* AgBr₂Cl₅ (R32): ML-r²SCAN+rVV10 shifted to the HSE06 gap ideal solar conversion efficiency of a 0.5 micron thick PV cell without phonon-assisted absorption 7.1 %
* C₁₂H₁₂BrN₃O (P1̄): ML-r²SCAN+rVV10 shifted to the HSE06 gap ideal solar conversion efficiency of a 0.5 micron thick PV cell without phonon-assisted absorption 0.5 %
* K₂Zn₃WSe₂Br₂O₁₀ (P1̄): ML-r²SCAN+rVV10 shifted to the HSE06 gap ideal solar conversion efficiency of a 0.5 micron thick PV cell without phonon-assisted absorption 0.0 %
* Ca8Ga7Cu7Cl2F50 (I4mm): ML-r²SCAN shifted to the HSE06 gap ideal solar conversion efficiency of a 0.5 micron thick PV cell without phonon-assisted absorption 1.6 %
* C₁₀H₈F₃CsN₄O (P1̄): ML-r²SCAN+rVV10 shifted to the HSE06 gap ideal solar conversion efficiency of a 0.5 micron thick PV cell without phonon-assisted absorption 0.0 %
* Gd₃InS₄O₂ (Pm): ML-r²SCAN shifted to the HSE06 gap ideal solar conversion efficiency of a 0.5 micron thick PV cell without phonon-assisted absorption 2.6 %
* KPCl₆ (C2/c): ML-r²SCAN+rVV10 shifted to the HSE06 gap ideal solar conversion efficiency of a 0.5 micron thick PV cell without phonon-assisted absorption 0.6 %
* AgSSiN (Pnnm): ML-r²SCAN shifted to the HSE06 gap ideal solar conversion efficiency of a 0.5 micron thick PV cell without phonon-assisted absorption 2.2 %
* RbMnZn₃PtF₁₂ (P1̄): ML-r²SCAN+U shifted to the HSE06 gap ideal solar conversion efficiency of a 0.5 micron thick PV cell without phonon-assisted absorption 4.0 %
* Rb₂CeSe₂Br₇ (P3̄m1): ML-r²SCAN+rVV10 shifted to the HSE06 gap ideal solar conversion efficiency of a 0.5 micron thick PV cell without phonon-assisted absorption 2.6 %
* MnTlPtF6 (P4/mbm): ML-r²SCAN+U shifted to the HSE06 gap ideal solar conversion efficiency of a 0.5 micron thick PV cell without phonon-assisted absorption 1.7 %
* Gd₂Th₂UO₁₀ (gadolinium thorium uranium oxide) (R3̄m): ML-r²SCAN shifted to the HSE06 gap ideal solar conversion efficiency of a 0.5 micron thick PV cell without phonon-assisted absorption 0.5 %
* NaEuCu₂F₈ (sodium europium copper fluoride) (I422): ML-r²SCAN shifted to the HSE06 gap ideal solar conversion efficiency of a 0.5 micron thick PV cell without phonon-assisted absorption 0.3 %
* Mn₁₂H₃₂Br₂CsO₁₀ (P1̄): ML-r²SCAN+rVV10 shifted to the HSE06 gap ideal solar conversion efficiency of a 0.5 micron thick PV cell without phonon-assisted absorption 0.2 %
* TeS (P1): ML-r²SCAN+rVV10 shifted to the HSE06 gap ideal solar conversion efficiency of a 0.5 micron thick PV cell without phonon-assisted absorption 21.6 %
* CsKUCl6 (P-31c): ML-r²SCAN+U shifted to the HSE06 gap ideal solar conversion efficiency of a 0.5 micron thick PV cell without phonon-assisted absorption 0.2 %
* C₂H₂Cl₂N₂PbS₂ (P2₁2₁2₁): ML-r²SCAN+rVV10 shifted to the HSE06 gap ideal solar conversion efficiency of a 0.5 micron thick PV cell without phonon-assisted absorption 0.1 %
* CaPbHgO₄ (calcium lead mercury oxide) (P2/m): ML-r²SCAN shifted to the HSE06 gap ideal solar conversion efficiency of a 0.5 micron thick PV cell without phonon-assisted absorption 13.9 %
* Ba₂₇Mg₂Re₄Si₃N₃₀ (Pbcn): ML-r²SCAN shifted to the HSE06 gap ideal solar conversion efficiency of a 0.5 micron thick PV cell without phonon-assisted absorption 24.5 %
* SrScIO₆ (Pmn2₁): ML-r²SCAN shifted to the HSE06 gap ideal solar conversion efficiency of a 0.5 micron thick PV cell without phonon-assisted absorption 0.0 %
* SrCrTeS₆ (P3̄1c): ML-r²SCAN shifted to the HSE06 gap ideal solar conversion efficiency of a 0.5 micron thick PV cell without phonon-assisted absorption 26.5 %
* C₁₉H₂₄N₄O₂ (P1): ML-r²SCAN+rVV10 shifted to the HSE06 gap ideal solar conversion efficiency of a 0.5 micron thick PV cell without phonon-assisted absorption 0.0 %
* InBi₂Te₂Pb₃S₄ (C2/m): ML-r²SCAN shifted to the HSE06 gap ideal solar conversion efficiency of a 0.5 micron thick PV cell without phonon-assisted absorption 6.9 %
* BaAs₂SiO₈ (P3̄): ML-r²SCAN shifted to the HSE06 gap ideal solar conversion efficiency of a 0.5 micron thick PV cell without phonon-assisted absorption 0.0 %
* NiMn₃(PO₄)₄ (Pm): ML-r²SCAN+U shifted to the HSE06 gap ideal solar conversion efficiency of a 0.5 micron thick PV cell without phonon-assisted absorption 16.6 %
* Ni2CoF6 (P-1): ML-r²SCAN+U shifted to the HSE06 gap ideal solar conversion efficiency of a 0.5 micron thick PV cell without phonon-assisted absorption 0.1 %
* K₅BrO₆ (C2/m): ML-r²SCAN shifted to the HSE06 gap ideal solar conversion efficiency of a 0.5 micron thick PV cell without phonon-assisted absorption 2.9 %
* K₂AgRhF₆ (potassium silver rhodium fluoride) (Fm3̄m): ML-r²SCAN shifted to the HSE06 gap ideal solar conversion efficiency of a 0.5 micron thick PV cell without phonon-assisted absorption 0.1 %
* SrAl₂Te₂S₆ (P1̄): ML-r²SCAN+rVV10 shifted to the HSE06 gap ideal solar conversion efficiency of a 0.5 micron thick PV cell without phonon-assisted absorption 23.6 %
* YBiTe₃ (yttrium bismuth telluride) (P2₁/m): ML-r²SCAN+rVV10 shifted to the HSE06 gap ideal solar conversion efficiency of a 0.5 micron thick PV cell without phonon-assisted absorption 23.1 %
* Ac₆N₃ClO₃F₂ (P2₁/m): ML-r²SCAN+rVV10 shifted to the HSE06 gap ideal solar conversion efficiency of a 0.5 micron thick PV cell without phonon-assisted absorption 5.2 %
* Sr₃Al₂Bi₄ intermetallic (C2/c): ML-r²SCAN shifted to the HSE06 gap + spin-orbit coupling ideal solar conversion efficiency of a 0.5 micron thick PV cell without phonon-assisted absorption 7.6 %